Calculated results with some random noise added

Q: What does approximate HSE06 give for a vacant gallium site in ZB GaAs (remark: v_Ga can rearrange into a lower defect)?
A: The transition level below conduction band (-2/-3) is 1.15 eV.